Approximate values: calculated results with some random noise added.

Approximate r2SCAN meta-GGA predicts the upper bound on the migration barrier (within the (1 0 0) plane) for Sn migration by the interstitial mechanism in Ga2O3 (C2/m, β-phase, charge +4) (remark: r2SCAN's barrier changed by +0.36 eV from the smaller supercell to the larger, so it may not be converged in the cell's size; In r2SCAN a form with the displaced host atom further from the guest, or the host further rearranged, lies up to 0.5 eV below the lowest compact form) to be 2.32 eV.
Method: approximate r2SCAN meta-GGA; property: upper bound on the migration barrier (in all three dimensions); structure: Ti diffusing interstitially in α-quartz germania (+4 charge state); value: about 0.7 eV.
The table lists the approximate r2SCAN meta-GGA upper bound on the migration barrier (within the (1 0 0) plane) for Fe diffusing interstitially in orthorhombic disilicon dinitride oxide (neutral, unpaired electrons: 2) as 2.3 eV.
The upper bound on the migration barrier (in all three dimensions) that approximate r2SCAN meta-GGA assigns to La-vacancy-assisted migration of La-site Y in hexagonal lanthana (-3 charge state) is 1.66 eV.
Approximate r2SCAN meta-GGA | Ta-vacancy-assisted migration of Ta-site Ni in WC-type tantalum nitride | upper bound on the migration barrier (in all three dimensions) | 3.92 eV
At the approximate r2SCAN meta-GGA level, the upper bound on the migration barrier (in all three dimensions) for Hf-vacancy-assisted migration of Hf-site Sc in polar orthorhombic hafnia (-5 charge state) (remark: The guest and the vacancy have formal charges of one sign, so they may repel, and be kept together only by the definition; The r2SCAN search in 96 sites also met a path whose top is at only about 2.2 eV) is about 3.98 eV.
Approximate r2SCAN meta-GGA puts the upper bound on the migration barrier (in all three dimensions) for Ta diffusing interstitially in ordered ferroelectric Hf0.5Zr0.5O2 (+5 charge state) (remark: The r2SCAN search in the smaller supercell gave a path whose top lies 0.3 eV above this path's highest saddle in that same cell; r2SCAN's barrier changed by -0.65 eV from the smaller supercell to the larger, so it may not be converged in the cell's size) at about 2.77 eV.
The table lists the approximate r2SCAN meta-GGA upper bound on the migration barrier (within the (0 0 1) plane) for Na migration by the interstitial mechanism in InGaZnO4 (P2/m, ordered crystalline, charge +1) as about 1.53 eV.
For a system consisting of Sb diffusing interstitially in monoclinic zirconium dioxide (+5 charge state) (remark: r2SCAN's barrier changed by -0.31 eV from the smaller supercell to the larger, so it may not be converged in the cell's size), the approximate r2SCAN meta-GGA upper bound on the migration barrier (in all three dimensions) is about 2.6 eV.
The upper bound on the migration barrier (in all three dimensions) obtained with approximate r2SCAN meta-GGA for Al diffusing interstitially in zircon-type hafnium silicate (+3 charge state) is 1.99 eV.
For B migration by the interstitial mechanism in Ti (P63/mmc, hcp), the upper bound on the migration barrier (in all three dimensions) at the approximate r2SCAN meta-GGA level of theory is 1.57 eV.
When vanadium diffusing interstitially in zircon-type hafnium silicate (+2 charge state, unpaired electrons: 3) is treated with approximate r2SCAN meta-GGA, the upper bound on the migration barrier (in all three dimensions) is about 3.0 eV.
The approximate r2SCAN meta-GGA upper bound on the migration barrier (within the (0 1 0) plane) for Si migration by the vacancy mechanism in HfO2 (Pca21, polar orthorhombic, on Hf's site, paired with a vacancy of Hf, charge -4) is about 3.63 eV.
The predicted upper bound on the migration barrier (within the (0 1 0) plane) for Ar migration by the interstitial mechanism in HfO2 (Pca21, polar orthorhombic, charge 0), using approximate r2SCAN meta-GGA, is 2.2 eV.
Approximate r2SCAN meta-GGA predicts the upper bound on the migration barrier (in all three dimensions) for Mn migration by the interstitial mechanism in GaN (P63mc, wurtzite, charge +2, unpaired electrons: 5) to be 1.5 eV.
